Approximate values: calculated results with some random noise added.

For Zr on In's site next to a vacancy of O in bixbyite In2O3 (Ia-3), the approximate HSE06 (3+/2+) defect level above the top of the valence band is 2.6 eV.
Our approximate r2SCAN+rVV10 with HSE06 band edges estimate of the band offset VBM(bottom layer) − VBM(top layer) for BiBrTe on MoS2 (remark: this method failed a lab check: barrier for holes) is 0.04 eV.
We report the approximate r2SCAN migration barrier for 3D diffusion for Si-vacancy-assisted migration of Si-site Ga in diamond-cubic elemental silicon (Fd-3m, net charge 0, unpaired electrons: 1) as 0.45 eV.
Modelling migration of the Fe interstitial in β-gallium sesquioxide (C2/m, doubly positive, unpaired electrons: 4) with approximate r2SCAN, one finds that the upper limit on E_mig for 3D diffusion is 0.85 eV.
Method: approximate HSE06; property: binding energy (Al_Zr⁻ + C_O³⁺ ⇌ (Al_Zr–C_O)²⁺, positive if bound); structure: Al_Zr–C_O in monoclinic zirconium(IV) oxide; value: 2.3 eV.
The predicted grain-boundary segregation free energy ΔG_seg for Ba-doped Ir at 750 K, using approximate r2SCAN, is about -3.4 eV.
We consider Ga_As–S_As in zinc-blende gallium monoarsenide, for which the approximate r2SCAN binding energy (Ga_As²⁻ + S_As⁺ ⇌ (Ga_As–S_As)⁻, positive if bound) is about 0.98 eV.
